ML-DFT-r2SCAN gives CoCu13Pt6Rh2 [P3m1] a plasma frequency of 4.60 eV.
ML-DFT-r2SCAN predicts that Pu2ZnGa3 [P6/mmm] has a plasma frequency of 2.49 eV.
ML-DFT-r2SCAN gives La3NiSn [P63/mmc] a plasma frequency of 2.47 eV.
ML-DFT-r2SCAN gives LaYZr2Ga3Pd [Cm] a plasma frequency of 2.24 eV.